ML-r²SCAN with hybrid band edges gives the Ge$_{0.9}$Ga$_{0.1}$O$_{1.95}$–germanium interface (remark: a learned potential made the glass; this method failed a lab check) a conduction band discontinuity (barrier for electrons) of 1.3 eV.

ML-DFT-r2SCAN gives the (101) surface of K6NiC8 [I4/mmm] an E$_{vac}$ − E$_{VBM}$ of 2.7 eV.

ML-DFT-r2SCAN gives a neutral S vacancy in BaLaCuS3 [Cmcm] (S-rich) a formation energy E$_f$ of 4.2 eV.

an ML model of a dielectric-dependent hybrid + spin-orbit coupling predicts that the interface of Pb$_{0.5}$Sr$_{0.5}$ZrO$_3$ with CaTi$_{0.75}$Hf$_{0.25}$O$_3$ on a (001) BiInO$_3$ substrate (remark: this method failed a lab check) has a VBO (Sr$_{0.5}$Pb$_{0.5}$ZrO$_3$ − CaHf$_{0.25}$Ti$_{0.75}$O$_3$) of 0.8 eV.

ML-r²SCAN with HSE06's shift predicts that amorphous H58Zr31Pt11 oxide (remark: a learned potential made the glass; this method failed a lab check) has a predicted Tauc-plot optical bandgap of 4.4 eV.

ML-r²SCAN+U gives the (001) surface of FeCu3SnP3O14 [P21] a surface energy of 0.7 J/m².

ML-DFT-r2SCAN predicts that Sr$_4$LaPrSb$_2$S$_6$O$_6$ [P4mm, tetragonal] (remark: 4f levels left out) has a predicted energy gap of 1.4 eV.

ML-r²SCAN+rVV10 predicts that amorphous silicon germanium magnesium oxide (Si$_{0.6}$Ge$_{0.28}$Mg$_{0.12}$O$_{1.88}$) (remark: a learned potential made the glass) has a formation energy of -2.6 eV atom⁻¹.